## KCaMg3SeS3Br (P-1)
ML-r2SCAN+rVV10 results
formation enthalpy: -1.79 eV atom⁻¹

## amorphous Si46Ge22Al20B12 oxide
ML-r²SCAN results
remark: a learned potential made the glass
εs: 4.69

## CaBeB2O5 (C2)
ML-r²SCAN results
remark: without LO-TO splitting
highest optical phonon frequency at Γ: 1426 cm^-1

## LaAl0.75Lu0.25O3/Sr0.5Ca0.5Sn0.25Ti0.75O3 heterojunction, pseudomorphic on AgSbO3(001)
an ML model of a dielectric-dependent hybrid+SOC results
remark: this method failed a lab check
barrier height for holes going from LaAl0.75Lu0.25O3 to Sr0.5Ca0.5Sn0.25Ti0.75O3: 0.36 eV

## Rb2ScIO6 (Fm-3m)
ML-r²SCAN results
bulk modulus K: 137 GPa

## a-Al19.2Ca13.2La10.2O57.4
ML-r²SCAN results
remark: a learned potential made the glass
εs: 14.0

## Sn2TeP (R-3m)
ML-PBEsol results
estimated energy gap: 0.00 eV

## GdHCl2 (P63/mmc)
ML-DD-r2SCANH with spin-orbit coupling results
estimated energy gap: 6.57 eV